Estimated by a model fitted to DFT

We ran estimated r2SCAN+rVV10 on Ca3PN(110) [Pm-3m] with a CuRhO2(10-14) [R-3m] overlayer and found that its work of separation (WoS) is 2.05 J m⁻².